formula & symmetry & case & method & remark & result \\
\hline
a-HfO$_2$ covered by NiTa, interfacial oxygen 4.5 nm⁻² & - & - & ML-r²SCAN & a learned potential made the glass; this method failed a lab check & effective work function 4.21 eV \\
rhombohedral ZnS (zinc sulphide) & R$\bar{3}$m & (10$\bar{1}$7) surface plane, from the bulk band edges & ML-r2SCAN+rVV10 & - & ionization potential 6.31 eV \\
amorphous Zr67Si15W11B7 oxide & - & - & ML-r2SCAN+rVV10 & a learned potential made the glass & density 5.00 g/cm³ \\
Cu & Fm-3m & dilute Se solute & ML-r²SCAN & - & heat of solution from its element 0.71 eV \\
Dy4Ta3Se4 & P4/nmm & (101) surface & ML-r2SCAN+rVV10 & - & surface energy 1.38 J/m2 \\
monoclinic RuPd$_{21}$Ge$_8$Te$_6$ (110) surface & Cm & - & ML-RPBE & - & adsorption energy of C by RPBE 3.26 eV \\
AlTeSiO$_x$N$_y$ glass (Al:Te:Si = 78:14:8, O:N = 73:27) & - & - & ML-r2SCAN+rVV10 & a learned potential made the glass & density 3.67 g/cm³ \\
cubic Fe (iron) & I$\bar{4}$3m & dilute-limit Al incorporation & ML-r²SCAN & - & heat of solution from its element -0.71 eV \\
Li2CeF6 & P-31m, No. 162 & F vacancy (V_F) diffusion, ion charge: -1, path: the easiest & ML-r2SCAN on a learned potential's paths & - & migration barrier 0.34 eV \\
trigonal CoAlIrO$_6$ & P$\bar{3}$1c & - & ML-r2SCAN+U & - & plasma frequency 0.95 eV \\
As$_{0.34}$Te$_{0.37}$Se$_{0.29}$ glass & - & - & ML-r2SCAN+D3 & a learned potential made the glass & estimated gap without tail states 1.20 eV \\
monoclinic C$_8$H$_{16}$BrCoN$_4$O$_5$ & P2$_1$/m & - & ML-HSE & - & estimated band gap 4.43 eV \\
monoclinic NiPd$_7$In$_2$Al$_2$ (110) surface & Pm & - & ML-r²SCAN & - & adsorption energy of F by r2SCAN -1.07 eV \\
Ba$_2$ZnAs$_2$(110) (Ibam) covered by La$_2$O$_2$S(0001) (P$\bar{3}$m1) & - & - & ML-r2SCAN+rVV10 with HSE06 band edges & - & valence offset (film less substrate) -2.71 eV \\
Pd2BeGe & Fm-3m & - & ML-r²SCAN & - & formation energy -0.37 eV/atom \\
tetragonal CdZnP$_2$ & I$\bar{4}$2d & - & ML-HSE06+D3 & without LO-TO splitting & highest zone-center phonon 423 cm-1 \\